These calculated values have been blurred a little, so none is exact

monoclinic HfO2, one W atom in place of a host Hf atom adjacent to Y at a site normally held by Hf by approximate HSE06 => transition level for +1/0 relative to the VBM 3.22 eV